Properties predicted by machine learning for known or invented materials (not first-principles results):

[ML-r2SCAN meta-GGA] TiNb4Mo3 (space group R-3m): elastic shear modulus = 63 GPa
[ML-r2SCAN meta-GGA] B₁₀Ir₂Nb₇ (space group Cmmm, #65): elastic shear modulus = 185 GPa
[ML-r2SCAN+rVV10] Cs₃Po₃Si (space group C2/m, #12): elastic shear modulus = 7 GPa
[ML-r2SCAN+U] Li4Mn7O12 (space group P21): elastic shear modulus = 62 GPa